Surrogate-model predictions

Within surrogate r²SCAN+rVV10, P63/mmc Hf2S(10-12) on P-6m2 TaN(10-10) is found to have a work of separation of 3.29 J/m².
Within surrogate r²SCAN+rVV10, a FePd(101)/Co₂FeGa(100) stack is found to have a work of separation of 3.66 J/m².
a LaCu₂(0001)/NaN₃(011̄2) stack was studied in surrogate r²SCAN+rVV10 (remark: this method failed a lab check: work of separation), where its work of separation equals 0.7 J/m².
Within surrogate r²SCAN+rVV10, Pt₃Sn(111) deposited on ZrN(110) (remark: this method has passed no lab check, and failed one on pairs that react) is found to have a work of separation of 3.38 J/m².